Approximate values: calculated results with some random noise added.

Note that the approximate HSE06 hybrid DFT (0/+) donor level below the conduction band for Cl on Se's site next to Re on W's site in 2H-WSe2 (P63/mmc) is about 0.6 eV.
For the W-vacancy pair (W_{In}–V_{Zn}) in IGZO (InGaZnO4) (P2/m, modeled as an ordered alloy), we find the approximate HSE06 hybrid DFT (0/+) donor level below the conduction band to be 0.4 eV.
Next is the B-Ti pair (B_{Mg}–Ti_{Mg}) in magnesium oxide (MgO) (remark: B_Mg–Ti_Mg can rearrange into a lower defect), where approximate HSE06 hybrid DFT puts the (0/+) donor level below the conduction band at 0.58 eV.
Result for the N-H pair (N_{O}–H_{i}) in cubic scandia (Ia-3), approximate HSE06 hybrid DFT level, (2-/0) transition level below the conduction band: 1.22 eV.
In the approximate HSE06 hybrid DFT description of the Si-F pair (Si_{Ga}–F_{i}) in gallium nitride (GaN) (remark: Si_Ga–F_i(+2) can rearrange into a lower defect), the (0/2+) transition level below the conduction band is 3.67 eV.
We report the approximate HSE06 hybrid DFT (3-/2-) triple acceptor level below the conduction band for the Y-vacancy pair (Y_{Al}–V_{N}) in aluminum nitride (AlN) (remark: at or just beyond a band edge in HSE06) as 0.35 eV.
The short answer is that the approximate HSE06 hybrid DFT (-/0) acceptor level below the conduction band for the B-vacancy pair (B_{C}–V_{C}) in carbon (C) (Fd-3m) is 3.7 eV.
In the case of F on S's site next to Nb on Mo's site in 2H-MoS2 (P63/mmc), the (-/0) acceptor level below the conduction band from approximate HSE06 hybrid DFT is about 0.22 eV.
Approximate HSE06 hybrid DFT | the In-vacancy pair (In_{Zn}–V_{O}) in zinc oxide (ZnO) | (+/3+) transition level below the conduction band | 1.75 eV
Approximate HSE06 hybrid DFT puts the (0/2+) transition level below the conduction band for Al on Ga's site next to N on O's site in InGaZnO4 (P2/m, an ordered alloy) at about 1.90 eV.
The (-/+) transition level below the conduction band that approximate HSE06 hybrid DFT assigns to Si on La's site next to a vacancy of O in hexagonal La2O3 (P-3m1) is 0.68 eV.
The approximate HSE06 hybrid DFT number for the (-/0) acceptor level below the conduction band of the Ta-vacancy pair (Ta_{Mo}–V_{Mo}) in 2H-molybdenum disulphide (P6_3/mmc) is 1.59 eV.
Approximate HSE06 hybrid DFT puts the (0/2+) transition level below the conduction band for the N-F pair (N_{C}–F_{i}) in 4H-silicon carbide at 2.78 eV.
In the case of the B-Zr pair (B_{Si}–Zr_{Si}) in α-quartz silica (P3_221) (remark: the host may rearrange around B_Si–Zr_Si(+1)), the (0/+) donor level below the conduction band from approximate HSE06 hybrid DFT is 7.78 eV.
With exchange and correlation described by approximate HSE06 hybrid DFT, the (3-/2-) triple acceptor level below the conduction band for Mg on Ga's site next to a vacancy of Ga in zinc-blende GaAs (F-43m) (remark: Mg_Ga–v_Ga can rearrange into a lower defect) is 0.5 eV.
The approximate HSE06 hybrid DFT number for the (0/+) donor level below the conduction band of the As-vacancy pair (As_{B}–V_{B}) in cubic boron arsenide (F-43m) is 1.62 eV.
Density functional theory with approximate HSE06 hybrid DFT puts the (-/0) acceptor level below the conduction band for the Li-vacancy pair (Li_{Be}–V_{O}) in wurtzite beryllium oxide at 4.46 eV.
The approximate HSE06 hybrid DFT (-/0) acceptor level below the conduction band for the Sr-Ta pair (Sr_{Hf}–Ta_{Hf}) in monoclinic hafnia (P2_1/c) is about 4.50 eV.
